Surrogate-model predictions

Within ML-estimated HSE06, P occupying one Al site with one Ti atom in place of a host Al atom as its nearest neighbour in α-Al2O3 (remark: shallow levels aren't counted) is found to have a transition level below conduction band (+1/0) of 3.42 eV. Within ML-estimated HSE06, a Fe_C substitution beside a B_C substitution in 4H-SiC (remark: shallow levels aren't counted) is found to have a E_C − ε(0/-1) of 1.31 eV. Within ML-HSE06, the nearest-neighbour pair of interstitial N and Ca occupying one Hf site in monoclinic HfO2 (remark: shallow levels aren't counted) is found to have a charge transition level (+1/0) below the conduction band minimum of 4.08 eV. Within ML-estimated HSE06, a complex of an Al vacancy and interstitial Be in wurtzite AlN (remark: shallow levels aren't counted) is found to have a distance of the +2/+1 level below the conduction band of 5.38 eV.